Estimates, from a fitted model

For each compound: ML-estimated shear modulus [gigapascals]; ML-estimated ΔH_f [eV atom⁻¹]; ML-estimated average volume per atom [Å³ per atom]; ML-estimated melting point [K]; ML-estimated bulk modulus [GPa]
Ca2LiAlC2, 52 -0.32 15.81 1466 72
Al0.9Ga0.1N (P63mc), 126 -1.6 10.57 2485 205
Ti3Si0.78Sn0.22C2 (P63/mmc), 134 -0.9 12.27 2465 176
Ca2Mn4BAs5, 33.4 -0.64 19.52 1387 54
SrLi14Mo2Br6O11, 22.1 -2.1 14.76 1030 37.3
Sr2C2SO9, 26.7 -2.3 12.66 1178 60
HfO0.0792N0.9108 (Fm-3m, no. 225), 156 -2.0 11.51 3391 263
Ni3S, 56 -0.30 11.89 1232 152
InSb0.5Bi0.5O4, 73 -1.6 12.43 1640 176
K3Y2F9, 22.1 -3.9 15.89 1196 43.1
FeBi2CO6, 35.2 -1.4 13.08 1200 82
BaGe7In6O24, 47.7 -2.0 13.21 1669 126
FeAlNi, 64 -0.38 12.36 1462 138
KCaF3, 28.1 -3.7 16.75 1409 50
BGaV, 119 -0.45 11.39 1761 172
LiN8, 11.4 0.34 12.05 393 17.7
vanadium digermanide, 107 -0.17 14.89 1442 135
BaMo0.4S0.6O4, 22.4 -2.5 15.38 1386 56
Mn3Ge3Rh2O12 (Ia-3d, no. 230), 64 -1.8 11.09 1672 167
Sc0.5Hf0.5, 38.2 -0.11 23.4 1921 75
Nb0.6Zr0.4C0.98, 195 -0.9 11.71 3459 264
TiZnAl2Co2, 84 -0.46 13.48 1474 139
ZrMoP, 121 -1.1 15.82 2476 196
SrLa2Ga2O7, 74 -3.1 13.11 1874 143
Fe2GaZn2, 46.3 -0.12 13.64 1086 111
ZrPt2, 65 -1.0 17.01 2203 199
PrCrS3, 49.8 -1.6 19.13 1778 97
CdGaCuSe3, 22.8 -0.61 23.8 1228 61
TbAgCaP2, 42.2 -1.2 21.8 1668 67
AgBr2, 7.1 -0.36 27.5 552 23.6
ZnBi2S4, 19.4 -0.50 24.5 1040 36.8
NaErSi2O6, 54 -3.3 12.38 1707 95